Machine-learning estimates, not calculations

{"formula": "IrO2 (110) [P4_2/mnm] on top of ErAs (100) [Fm-3m]", "xc": "surrogate r2SCAN+rVV10", "ideal work of separation (W_sep) [J/m2]": 2.3}
{"formula": "Cu (111) [Fm-3m] on top of MoSi2 (001) [I4/mmm]", "xc": "surrogate r2SCAN+rVV10", "ideal work of separation (W_sep) [J/m2]": 3.42}